Estimates, from a fitted model

compound | ML-estimated thermal conductivity [W/(m K)]
Sn2Se3 = 1.32
ZrFeSn = 5.5
CsMgSn = 1.19
NbGaSb = 15.3
Cs4FeF6 = 0.78
La1.8Er0.2C3.025 = 2.79
Ce0.743Fe3.1Co0.9Sb12 = 1.54
cubic Ca3Sn0.25Si0.75O (No. 221) = 1.54
YFe4N12 = 8.9
ScCo0.8Ni0.2Sb = 4.37
C6F4RbBr = 1.31
Ta2PdO6 = 7.0
cubic ScCoIn (No. 216) = 11.1
N2O4Zr = 3.04
BaBrF7 = 0.84
ZnTaSeO = 4.97
K3CaGdIn2S7 = 1.03
GeTe0.9Se0.1 = 1.26
CoMn2O5 (Cmcm) = 4.58
KCaF3 = 4.44
SrGa2GeS6 = 1.01
Sm3Al5O12 = 8.3
GeS5 = 2.47
AuAs2 = 15.0